Rough figures, taken from calculations and perturbed at random

compound & case & theory & remark & transition level below conduction band (+6/+5) [eV] \\
\hline
monoclinic HfO2 & complex of nitrogen at an oxygen site and a H_i interstitial & approximate HSE06 & the host may rearrange around N_O–H_i(+6); N_O–H_i(+6) may not be converged; the host may rearrange around N_O–H_i(+5); N_O–H_i(+5) may not be converged & 5.81 \\